Estimates for ideal, clean interfaces

crystal & functional & remark & result \\
\hline
Hf (0001) coating on BaO-terminated cubic perovskite-structured BaTiO$_3$ (001) & ML-predicted r2SCAN+rVV10 & this method failed a lab check: a work of adhesion's change between two substrates & separation work 1.41 J/m^2 \\
tetragonal CuAu (110) covered by cubic Sc$_3$InN (110) & ML-predicted r2SCAN+rVV10 & - & ideal work of separation (W$_{sep}$) 2.75 J/m^2 \\
hexagonal SrAg$_5$ (10$\bar{1}$0) covered by A15 Cr$_3$Si (100) & ML-predicted r2SCAN+rVV10 & - & ideal work of separation (W$_{sep}$) 2.25 J/m^2 \\
hexagonal close-packed Lu (10$\bar{1}$1) covered by hexagonal LiPd (10$\bar{1}$1) & ML-predicted r2SCAN+rVV10 & - & ideal work of separation (W$_{sep}$) 2.86 J/m^2 \\
B2 PrHg (111) covered by tetragonal TiAl$_3$ (101) & ML-predicted r2SCAN+rVV10 & - & ideal work of separation (W$_{sep}$) 2.47 J/m^2 \\
I4/mmm Pa(101) on I-42d CdGeAs2(100) & ML-predicted r2SCAN+rVV10 & this method failed a lab check: work of separation & ideal work of separation (W$_{sep}$) 2.68 J/m^2 \\
CsCl-type HoRh (110) covered by tetragonal NbP (001) & ML-predicted r2SCAN+rVV10 & - & ideal work of separation (W$_{sep}$) 3.5 J/m^2 \\
cubic NbC (100) covered by rhombohedral HgIn (10$\bar{1}$4) & ML-predicted r2SCAN+rVV10 & - & ideal work of separation (W$_{sep}$) 1.12 J/m^2 \\
rhombohedral SnSb$_2$Te$_4$ (0001) covered by hexagonal Li$_3$P (10$\bar{1}$0) & ML-predicted r2SCAN+rVV10 & - & ideal work of separation (W$_{sep}$) 0.39 J/m^2 \\
P4/mmm NbIr(101) on Pnna BiTaO4(010) & ML-predicted r2SCAN+rVV10 & this method failed a lab check: work of separation & ideal work of separation (W$_{sep}$) 2.05 J/m^2 \\
tetragonal Ti$_4$O$_5$ (001) covered by cubic LaSn$_3$ (110) & ML-predicted r2SCAN+rVV10 & - & ideal work of separation (W$_{sep}$) 1.13 J/m^2 \\
cubic SrO (100) covered by cubic YIr$_2$ (110) & ML-predicted r2SCAN+rVV10 & this method failed a lab check: work of separation & ideal work of separation (W$_{sep}$) 1.56 J/m^2 \\
cubic LaRh$_2$ (110) covered by face-centered cubic Al (111) & ML-predicted r2SCAN+rVV10 & - & ideal work of separation (W$_{sep}$) 3.54 J/m^2 \\
Ti (0001) coating on rock salt-structured SrO (110) & ML-predicted r2SCAN+rVV10 & this method failed a lab check: a work of adhesion's change between two substrates & separation work 2.28 J/m^2 \\
monoclinic In$_6$S$_7$ (100) covered by monoclinic TaSb$_2$ (001) & ML-predicted r2SCAN+rVV10 & this method failed a lab check: work of separation & ideal work of separation (W$_{sep}$) 1.85 J/m^2 \\
rhombohedral ZnCO$_3$ (10$\bar{1}$4) covered by monoclinic CoGe (100) & ML-predicted r2SCAN+rVV10 & this method failed a lab check: work of separation & ideal work of separation (W$_{sep}$) 0.49 J/m^2 \\
Cmcm KCuO2(010) on P-3m1 HfSe2(0001) & ML-predicted r2SCAN+rVV10 & - & ideal work of separation (W$_{sep}$) 0.26 J/m^2 \\
tetragonal LaCuOSe (100) covered by hexagonal AuSn (10$\bar{1}$0) & ML-predicted r2SCAN+rVV10 & this method failed a lab check: work of separation & ideal work of separation (W$_{sep}$) 0.8 J/m^2 \\
hexagonal close-packed Os (10$\bar{1}$1) covered by cubic PdCu$_3$ (111) & ML-predicted r2SCAN+rVV10 & - & ideal work of separation (W$_{sep}$) 4.43 J/m^2 \\
Cmcm BaPd(010) on P6/mmm TaB2(10-12) & ML-predicted r2SCAN+rVV10 & - & ideal work of separation (W$_{sep}$) 2.28 J/m^2 \\
MgCu2-type ScNi$_2$ (100) covered by cubic Ta$_3$Al$_2$C (100) & ML-predicted r2SCAN+rVV10 & - & ideal work of separation (W$_{sep}$) 4.44 J/m^2 \\
Pm-3m VTc(111) on Im-3m Li(110) & ML-predicted r2SCAN+rVV10 & - & ideal work of separation (W$_{sep}$) 2.43 J/m^2 \\
4H SiC (0001)A covered by rhombohedral AgScO$_2$ (0001) & ML-predicted r2SCAN+rVV10 & - & ideal work of separation (W$_{sep}$) 2.55 J/m^2 \\
rhombohedral CdCN$_2$ (01$\bar{1}$2) covered by B2 HoHg (100) & ML-predicted r2SCAN+rVV10 & this method failed a lab check: work of separation & ideal work of separation (W$_{sep}$) 2.25 J/m^2 \\